Estimates, from a fitted model

Students should remember that Na₁.₈₄Li₀.₁₆SO₄ (space group Fddd) has an ML-estimated bulk modulus of 46.1 gigapascals.
We study LuBiO₃, whose ML-estimated bulk modulus is 77 GPa.
So the ML-estimated bulk modulus of Fe₁.₃Mg₀.₇SiO₄ is 140 GPa.
Product: SrSi₂NiO₆
ML-estimated modulus of compression: 109 gigapascals